Rough figures, taken from calculations and perturbed at random

Y3Al5O12 (Ia-3d), N migration by the vacancy mechanism, garnet, on O's site, paired with a vacancy of O, charge +1; approximate r2SCAN; activation energy for migration (in all three dimensions) 1.13 eV
TiSi2 (Fddd), Ti-site Zn with an adjacent Ti vacancy, C54; approximate r2SCAN; rate-limiting migration barrier (along [1 0 -1]) 3.65 eV
Al2O3 (C2/m), migration of interstitial silicon, θ-phase, charge 0; approximate r2SCAN; hopping barrier for long-range diffusion (along [0 1 0]) 0.37 eV
wurtzite ZnO, La on interstitial sites, q = +3; approximate r2SCAN (remark: In r2SCAN a form with the displaced host atom further from the guest, or the host further rearranged, lies up to 0.5 eV below the lowest compact form); hopping barrier for long-range diffusion (in all three dimensions) 1.91 eV
hcp Co, interstitial N atoms; approximate r2SCAN; energy barrier for diffusion (excluding formation) (within the (0 0 1) plane) 1.04 eV
fluorite CaF2, +1 state of the interstitial Na atom; approximate r2SCAN; migration barrier (in all three dimensions) 2.81 eV
InGaZnO4, Cr on interstitial sites with charge +3, ordered crystalline, unpaired electrons: 3; approximate r2SCAN (remark: r2SCAN's barrier changed by +0.41 eV from the smaller supercell to the larger, so it may not be converged in the cell's size); migration barrier (along [0 1 0]) 1.19 eV
BeO, interstitial La atoms [+3], wurtzite; approximate r2SCAN; hopping barrier for long-range diffusion (in all three dimensions) 2.53 eV
CdTe (F-43m), P migration by the interstitial mechanism, zinc-blende, charge +1; approximate HSE06 (remark: At the highest saddle the closed shell isn't the lowest electronic state); migration enthalpy (in all three dimensions) 0.91 eV
SiC (F-43m), Sn interstitial [+4], 3C; approximate r2SCAN; long-range migration barrier (in all three dimensions) 4.96 eV
anatase TiO2, La_Ti-V_Ti pair in charge state -5; approximate HSE06; migration enthalpy (along [1 0 0]) 1.89 eV
litharge-type SnO, Br(i)^+1; approximate r2SCAN; migration energy (within the (0 0 1) plane) 1.16 eV
HfO2 (P21/c), +2 state of Zr(i), monoclinic; approximate r2SCAN; migration barrier (along [1 0 1]) 2.44 eV
AlN, S on the N site paired with a N vacancy, q = +2, wurtzite; approximate r2SCAN (remark: The guest and the vacancy have formal charges of one sign, so they may repel, and be kept together only by the definition); migration energy (within the (0 0 1) plane) 4.63 eV
YOF, C_i in charge state +4, rhombohedral; approximate HSE06 (remark: In r2SCAN a form with the displaced host atom further from the guest, or the host further rearranged, lies up to 0.2 eV below the lowest compact form; In r2SCAN the search met a form with two or more host atoms on other elements' sites, 1.8 eV under the path's top); migration barrier (within the (0 0 1) plane) 1.22 eV
MgO (Fm-3m), migration of interstitial Br, rock-salt, charge -1; approximate r2SCAN; activation energy for migration (in all three dimensions) 1.61 eV